Machine-learning estimates, not calculations

WC-type MoP(0001) with a cubic YMg(111) overlayer by ML-estimated r2SCAN+rVV10 → interface separation energy 3.31 J/m²
trigonal Li$_{2}$ZrF$_{6}$(10$\bar{1}$0) with an orthorhombic ScAlN$_{2}$(110) [wurtzite (10-10)] overlayer by ML-estimated r2SCAN+rVV10 → interface separation energy 1.24 J/m²
trigonal Li$_{2}$CeP$_{2}$(0001) with a hexagonal LaCu$_{2}$(0001) overlayer by ML-estimated r2SCAN+rVV10 (remark: this method failed a lab check: work of separation) → interface separation energy 1.74 J/m²
tetragonal Y$_{2}$BiO$_{2}$(001) with an orthorhombic CuTe(001) overlayer by ML-estimated r2SCAN+rVV10 → interface separation energy 2.11 J/m²
tetragonal TeO$_{2}$(110) with a β-BaO$_{2}$H$_{2}$(001) overlayer by ML-estimated r2SCAN+rVV10 → interface separation energy 1.03 J/m²
orthorhombic Ca$_{3}$GeO(121) with a rhombohedral CaCN$_{2}$(01$\bar{1}$2) overlayer by ML-estimated r2SCAN+rVV10 → interface separation energy 0.89 J/m²
Fd-3m LaRh2(110) on R-3c LaCuO3(11-20) by ML-estimated r2SCAN+rVV10 → interface separation energy 4.06 J/m²
α-CdP$_{2}$(100) with an orthorhombic PdSe$_{2}$(001) overlayer by ML-estimated r2SCAN+rVV10 → interface separation energy 0.47 J/m²
rhombohedral InSe(0001) with a hexagonal SrPd$_{5}$(0001) overlayer by ML-estimated r2SCAN+rVV10 (remark: this method failed a lab check: work of separation) → interface separation energy 1.16 J/m²
cubic Sc$_{3}$InN(100) with an α-V$_{3}$S(110) overlayer by ML-estimated r2SCAN+rVV10 → interface separation energy 3.39 J/m²
cubic GaSb(110) with a 1T'-MoTe$_{2}$(001) overlayer by ML-estimated r2SCAN+rVV10 (remark: this method failed a lab check: work of separation) → interface separation energy 0.21 J/m²
α-Pt$_{2}$Si(112) with a hexagonal Be(10$\bar{1}$0) overlayer by ML-estimated r2SCAN+rVV10 → interface separation energy 3.16 J/m²
Os(0001) bonded to Nb$_{2}$C(01$\bar{1}$1) (anti-CdI2 structure) by ML-estimated r2SCAN+rVV10 (remark: this method has passed no lab check, and failed one on pairs that react) → work of interfacial separation per unit area 4.8 J/m²
C40 TaGe$_{2}$(10$\bar{1}$0) with a hexagonal Nb$_{3}$S$_{4}$(10$\bar{1}$0) overlayer by ML-estimated r2SCAN+rVV10 → interface separation energy 2.34 J/m²
pyrochlore Gd$_{2}$Ti$_{2}$O$_{7}$(110) with a hexagonal Ti$_{5}$Si$_{3}$(10$\bar{1}$0) overlayer by ML-estimated r2SCAN+rVV10 (remark: this method failed a lab check: work of separation) → interface separation energy 2.33 J/m²
cubic ScS(100) with a tetragonal PdHg(110) overlayer by ML-estimated r2SCAN+rVV10 → interface separation energy 1.34 J/m²
hexagonal K$_{3}$As(0001) with a tetragonal Ba$_{2}$ZrO$_{4}$(001) overlayer by ML-estimated r2SCAN+rVV10 → interface separation energy 0.4 J/m²
cubic CuCl(110) with a cubic ScAuSn(110) overlayer by ML-estimated r2SCAN+rVV10 → interface separation energy 1.22 J/m²
hexagonal LiPd(10$\bar{1}$1) with a fcc Ag(111) overlayer by ML-estimated r2SCAN+rVV10 → interface separation energy 2.28 J/m²
tetragonal Sr$_{3}$Ti$_{2}$O$_{7}$(001) with a tetragonal Bi$_{2}$OS$_{2}$(001) overlayer by ML-estimated r2SCAN+rVV10 → interface separation energy 0.79 J/m²
rhombohedral Al$_{2}$O$_{3}$(01$\bar{1}$2) with a cubic TaC(100) overlayer by ML-estimated r2SCAN+rVV10 (remark: this method failed a lab check: work of separation) → interface separation energy 1.02 J/m²
Pm-3m HfIr3(100) on P3121 Te(10-10) by ML-estimated r2SCAN+rVV10 (remark: this method failed a lab check: work of separation) → interface separation energy 3.36 J/m²
orthorhombic TiSi(001) with a hexagonal Ru$_{7}$B$_{3}$(0001) overlayer by ML-estimated r2SCAN+rVV10 → interface separation energy 5.1 J/m²
Cmcm Fe3Al2Si4(021) on R-3m PtTe(0001) by ML-estimated r2SCAN+rVV10 → interface separation energy 1.34 J/m²